Surrogate-model predictions

| compound | space group | case | functional | remark | result |
|---|---|---|---|---|---|
| Cu2O | Pn-3m | Br on O's site next to Li on Cu's site | surrogate HSE06 | shallow levels aren't counted | trap level Et − Ev (1+/1−) 1.27 eV |
| hexagonal La2O3 | P-3m1 | Cd-Si pair (Cd(La)–Si(La)) | surrogate HSE06 | shallow levels aren't counted | trap level Et − Ev (2+/1+) 0.68 eV |
| hafnon (HfSiO4) | - | Mg-Ti pair (Mg(Hf)–Ti(Hf)) | surrogate HSE06 | - | complex binding energy for Mg(Hf)¹⁻ + Ti(Hf)⁰ ⇌ (Mg(Hf)-Ti(Hf))¹⁻ (positive means attraction) 0.23 eV |
| HfO2 | Pca21 | B on Hf's site next to Ca on Hf's site | surrogate HSE06 | - | complex binding energy for B(Hf)²⁻ + Ca(Hf)²⁻ ⇌ (B(Hf)-Ca(Hf))⁴⁻ (positive means attraction) -0.24 eV |
| Y3Al5O12 (yttrium aluminum oxide) | Ia-3d | migration of the Ge interstitial, garnet, 4+ charge state | ML-estimated HSE06 | - | migration barrier 1.45 eV |
| Rh | Fm-3m | vanadium migration by the vacancy mechanism, fcc, on Rh's site, paired with a vacancy of Rh | ML-estimated r2SCAN | - | migration barrier 1.69 eV |
| m-ZrO2 | - | Si-Co pair (Si(Zr)–Co(i)) | ML-HSE06 | - | complex binding energy for Si(Zr)⁰ + Co(i)⁰ ⇌ (Si(Zr)-Co(i))⁰ (positive means attraction) 1.03 eV |
| zinc-blende GaAs | F-43m | Al-Cu pair (Al(Ga)–Cu(i)) | estimated HSE06 | - | complex binding energy for Al(Ga)⁰ + Cu(i)¹⁺ ⇌ (Al(Ga)-Cu(i))¹⁺ (positive means attraction) 0.07 eV |
| tetragonal SrTiO3 | I4/mcm | Mo-Fe pair (Mo(Ti)–Fe(i)) | ML-estimated HSE06 | - | complex binding energy for Mo(Ti)¹⁺ + Fe(i)¹⁺ ⇌ (Mo(Ti)-Fe(i))²⁺ (positive means attraction) 0 eV |
| ordered Hf0.5Zr0.5O2 | Pc | Be-Cu pair (Be(Zr)–Cu(Hf)), atomically ordered alloy | ML-HSE06 | - | complex binding energy for neutral defects (positive means attraction) 1.6 eV |
| 4H-SiC | P63mc | Au on C's site next to interstitial H | estimated HSE06 | - | complex binding energy for Au(C)¹⁻ + H(i)¹⁻ ⇌ (Au(C)-H(i))²⁻ (positive means attraction) 1.24 eV |
| rutile SnO2 | P42/mnm | N-Cl pair (N(O)–Cl(i)) | estimated HSE06 | shallow levels aren't counted | trap level Et − Ev (4+/2+) 0.37 eV |
| alpha-Al2O3 | R-3c | Ga-Cr pair (Ga(O)–Cr(i)) | ML-predicted HSE06 | shallow levels aren't counted | trap level Et − Ev (3+/2+) 2.57 eV |
| cubic BAs | F-43m | Lu-K pair (Lu(B)–K(i)) | ML-estimated HSE06 | - | complex binding energy for Lu(B)⁰ + K(i)¹⁺ ⇌ (Lu(B)-K(i))¹⁺ (positive means attraction) 0.32 eV |
| Ga2O3 (gallium oxide) | C2/m | migration of the P interstitial, β-phase, 1- charge state | ML-r2SCAN | - | migration barrier 1 eV |
| 2H-MoS2 | P63/mmc | Al-P pair (Al(Mo)–P(S)) | ML-estimated HSE06 | shallow levels aren't counted | trap level Et − Ev (0/1−) 0.21 eV |
| MgO | Fm-3m | Be on Mg's site next to Nb on Mg's site | surrogate HSE06 | - | complex binding energy for Be(Mg)⁰ + Nb(Mg)⁰ ⇌ (Be(Mg)-Nb(Mg))⁰ (positive means attraction) 0.48 eV |
| Sc2O3 (scandium oxide) | Ia-3 | migration of the Re interstitial, bixbyite, 2+ charge state | ML-predicted HSE06 | - | migration barrier 2.36 eV |
| diamond cubic Si | Fd-3m | Sb on Si's site next to Zn on Si's site | ML-predicted HSE06 | - | complex binding energy for Sb(Si)¹⁺ + Zn(Si)¹⁻ ⇌ (Sb(Si)-Zn(Si))⁰ (positive means attraction) 0.87 eV |
| InGaZnO4 (indium gallium zinc oxide) | P2/m | migration of the Ar interstitial, ordered crystalline, neutral charge state | ML-HSE06 | - | migration barrier 1.02 eV |
| LaAlO3 | R-3c | Ta migration by the interstitial mechanism, rhombohedral, charge +2 | ML-HSE06 | - | migration barrier 1.9 eV |
| α-quartz SiO2 | P3221 | B on Si's site next to interstitial Cu | surrogate HSE06 | shallow levels aren't counted | trap depth Ec − Et (0/2−) 0.92 eV |
| B1 N1 | F-43m | Ni-Sn pair (Ni(B)–Sn(B)) | ML-predicted HSE06 | shallow levels aren't counted | trap level Et − Ev (1+/0) 1.16 eV |
| C | Fd-3m | Co-N pair (Co(i)–N(i)) | estimated HSE06 | shallow levels aren't counted | trap level Et − Ev (1+/0) 1.52 eV |
| wurtzite GaN | P63mc | Y on Ga's site next to a vacancy of Ga | ML-HSE06 | shallow levels aren't counted | trap level Et − Ev (0/1−) 1.46 eV |
| diamond-cubic Ge | Fd-3m | Pd-H pair (Pd(Ge)–H(i)) | ML-HSE06 | - | complex binding energy for Pd(Ge)⁰ + H(i)¹⁻ ⇌ (Pd(Ge)-H(i))¹⁻ (positive means attraction) 1.44 eV |
| alpha-quartz GeO2 | P3121 | N on O's site next to interstitial C | ML-estimated HSE06 | shallow levels aren't counted | trap level Et − Ev (1+/0) 4.53 eV |
| bixbyite In2O3 | Ia-3 | Cl-Mg pair (Cl(O)–Mg(In)) | ML-predicted HSE06 | - | complex binding energy for Fermi energy at mid-gap (positive means attraction) 0.85 eV |
| zinc-blende ZnSe | F-43m | In on Zn's site next to interstitial Fe | ML-predicted HSE06 | - | complex binding energy for In(Zn)¹⁺ + Fe(i)⁰ ⇌ (In(Zn)-Fe(i))¹⁺ (positive means attraction) 0.09 eV |
| α-SnO | P4/nmm | F on O's site next to Ge on Sn's site | surrogate HSE06 | - | complex binding energy for neutral defects (positive means attraction) 0 eV |
| wurtzite AlN | P63mc | As on N's site next to B on Al's site | ML-predicted HSE06 | - | complex binding energy for As(N)⁰ + B(Al)⁰ ⇌ (As(N)-B(Al))⁰ (positive means attraction) 1.19 eV |
| bixbyite Y2O3 | - | Zr-Li pair (Zr(Y)–Li(i)) | ML-estimated HSE06 | shallow levels aren't counted | trap level Et − Ev (2+/1+) 4.81 eV |